BaHfxTi1−xO3 (x = 0.25)/NaSbO3 heterojunction (substrate: AgSbO3(001)) by an ML model of a dielectric-dependent hybrid + spin-orbit coupling (remark: this method failed a lab check) -> conduction-band offset (second layer minus the first layer) -0.96 eV
tetragonal AgCd2GaTe4 (space group I-42m, no. 121), (100)-oriented surface by ML-r2SCAN+rVV10 -> ionization potential 5.37 eV
amorphous Te53Al31Ga16 oxide by ML-r2SCAN+rVV10 (remark: a learned potential made the glass) -> formation energy E_f -1.81 eV atom⁻¹
cubic K3Cd2Cu2O5 (space group Fm-3m, no. 225), Cd hopping between interstitial positions, ion charge: 2, path: the easiest by ML-r2SCAN on a learned potential's paths -> migration barrier 0.50 eV
orthorhombic Al2SiO4F2 (space group Pnma, no. 62), Be_Al defect by ML-r2SCAN with HSE06 band edges (remark: further charges may be stable) -> E(+1/0) - E_VBM 0.75 eV
rhombohedral Y3RhO6 (space group R-3, no. 148), (21-34)-oriented surface by ML-r2SCAN -> ionization potential 3.62 eV
monoclinic Sc3GaC2 (space group P2_1/c, no. 14), vacancy-mediated Sc self-diffusion, path: the easiest by ML-r2SCAN on a learned potential's paths -> migration barrier 1.59 eV
amorphous Al2O3–crystalline Rh3Nb interface by ML-r2SCAN (remark: a learned potential made the glass; this method failed a lab check) -> effective work function of the metal on the dielectric 4.67 eV
Ag (space group Fm-3m), dilute Ba solute by ML-r2SCAN -> ΔH_sol (elemental solute reference) 1.05 eV
cubic Th3Ge (space group Pm-3m, no. 221) by ML-PBEsol -> predicted bandgap 0.00 eV
fcc Au (100) on a cubic CaSe (100) substrate, lattice match 2 by ML-r2SCAN+rVV10 with HSE06 band edges (remark: this method failed a lab check) -> Schottky barrier Φ_n 1.31 eV
cubic Zn3Bi2 (space group Ia-3, no. 206), neutral V_Zn defect, Zn-rich limit by ML-r2SCAN -> formation enthalpy 0.10 eV